Surrogate-model predictions

compound, method, remark, work of separation W_sep [J/m^2]
Tb (10-11) [P63/mmc] on top of TaRu (101) [P4/mmm], surrogate r2SCAN+rVV10, -, 3.2
SrMoO4 (001) [I41/a] on top of Bi2S3 (100) [Pnma], surrogate r2SCAN+rVV10, -, 0.3
Zr2Ni (101) [I4/mcm] on top of Ag (100) [Fm-3m], surrogate r2SCAN+rVV10, -, 2.7
Cu2GeTe3 (010) [Imm2] on top of Ti3AlC (100) [Pm-3m], surrogate r2SCAN+rVV10, -, 2.1
Fm-3m Ag(111) on Fm-3m SrCl2(110), surrogate r2SCAN+rVV10, this method failed a lab check: work of separation, 0.5
Cs2S (100) [Pnma] on top of BaTiF6 (10-10) [R-3m], surrogate r2SCAN+rVV10, -, 0.4
W (100) [Im-3m] on top of Nb3Si2 (110) [P4/mbm], surrogate r2SCAN+rVV10, -, 5.6
PrHg (111) [Pm-3m] on top of InI (010) [Cmcm], surrogate r2SCAN+rVV10, this method failed a lab check: work of separation, 1.5
TiRe (111) [Pm-3m] on top of PtIn2 (111) [Fm-3m], surrogate r2SCAN+rVV10, -, 4
PtCoO2 (11-20) [R-3m] on top of TaN (10-10) [P-6m2], surrogate r2SCAN+rVV10, -, 2
Dy (0001) [P63/mmc] on top of KN3 (100) [I4/mcm], surrogate r2SCAN+rVV10, this method failed a lab check: work of separation, 1.2
Co (0001) [P63/mmc] on top of Cs2SnCl6 (111) [Fm-3m], surrogate r2SCAN+rVV10, this method failed a lab check: work of separation, 0.8